Estimates for ideal, clean interfaces

Pm-3m ScRh3(111) on P6/mmm ThIr5(0001) was studied in ML-estimated r2SCAN+rVV10, where its work of interfacial separation equals 5.1 J m-2.
Within ML-estimated r2SCAN+rVV10, a film of cubic TmAu(111) on cubic Na2Se(111) (remark: this method failed a lab check: work of separation) is found to have a work of interfacial separation of 1.1 J m-2.
Within ML-estimated r2SCAN+rVV10, a film of cubic ZrN(100) on orthorhombic MoP2(010) is found to have a work of interfacial separation of 1.8 J m-2.
a film of tetragonal ScVO4(100) on cubic Mg2Si(110) was studied in ML-estimated r2SCAN+rVV10, where its work of interfacial separation equals 1.3 J m-2.
a film of face-centered cubic Rh(111) on cubic HfN(100) was studied in ML-estimated r2SCAN+rVV10, where its work of interfacial separation equals 4 J m-2.
Within ML-estimated r2SCAN+rVV10, a film of cubic CdSe(110) on tetragonal CuGaS2(110) is found to have a work of interfacial separation of 0.5 J m-2.
Within ML-estimated r2SCAN+rVV10, a film of tetragonal Ni2B(110) on cubic AgBr(111) (remark: this method failed a lab check: work of separation) is found to have a work of interfacial separation of 1.7 J m-2.
I4/mcm W5Si3(101) on Fm-3m CdO(100) was studied in ML-estimated r2SCAN+rVV10 (remark: this method failed a lab check: work of separation), where its work of interfacial separation equals 2.3 J m-2.
Within ML-estimated r2SCAN+rVV10, a film of 1T-PtTe2(0001) on cubic AgBr(110) (remark: this method failed a lab check: work of separation) is found to have a work of interfacial separation of 0.4 J m-2.
a film of cubic RhSi(110) on tetragonal FePt(101) was studied in ML-estimated r2SCAN+rVV10, where its work of interfacial separation equals 3.3 J m-2.
Within ML-estimated r2SCAN+rVV10, a film of B1 HoN(100) on trigonal La2O2S(0001) is found to have a work of interfacial separation of 1 J m-2.
Within ML-estimated r2SCAN+rVV10, P63/m Nb3S4(10-10) on P4/mmm TaRu(111) is found to have a work of interfacial separation of 2.5 J m-2.
Within ML-estimated r2SCAN+rVV10, a film of trigonal La2O3(0001) on rhombohedral RbLuSe2(11-20) is found to have a work of interfacial separation of 1 J m-2.
a film of cubic Ca3SnO(110) on scheelite-type CaWO4(101) was studied in ML-estimated r2SCAN+rVV10, where its work of interfacial separation equals 0.9 J m-2.
Within ML-estimated r2SCAN+rVV10, Fm-3m DyH2(111) on Im-3m Mo(100) is found to have a work of interfacial separation of 2.8 J m-2.
Within ML-estimated r2SCAN+rVV10, the Rh(001)/Mg-ended KMgF3(001) interface (remark: this method failed a lab check: a work of adhesion's change between two substrates) is found to have a work of separation (WoS) of 0.6 J m-2.
Within ML-estimated r2SCAN+rVV10, a film of orthorhombic PtGe(101) on α-Tl(0001) is found to have a work of interfacial separation of 1.5 J m-2.
Within ML-estimated r2SCAN+rVV10, a film of hexagonal GaN(10-10) on wurtzite-stannite Cu2HgSiS4(110) is found to have a work of interfacial separation of 0.8 J m-2.
a film of MgCu2-type YNi2(110) on hexagonal Re(0001) was studied in ML-estimated r2SCAN+rVV10, where its work of interfacial separation equals 4.2 J m-2.
Within ML-estimated r2SCAN+rVV10, Ti(0001) on HfSiO4(100) (zircon structure) (remark: this method failed a lab check: a work of adhesion's change between two substrates) is found to have a work of separation (WoS) of 1.9 J m-2.
Within ML-estimated r2SCAN+rVV10, a film of hexagonal Ru(10-10) on monoclinic YNbO4(010) (remark: this method failed a lab check: work of separation) is found to have a work of interfacial separation of 1.2 J m-2.
Within ML-estimated r2SCAN+rVV10, a film of orthorhombic Ba3P4(110) on tetragonal Cu2ZnSiTe4(001) is found to have a work of interfacial separation of 0.7 J m-2.
a film of tetragonal NbPd3(112) on cubic SrTl(110) was studied in ML-estimated r2SCAN+rVV10, where its work of interfacial separation equals 2.4 J m-2.
Pm-3m ScAl3(111) on P63/mmc Ta4AlC3(0001) was studied in ML-estimated r2SCAN+rVV10, where its work of interfacial separation equals 3.8 J m-2.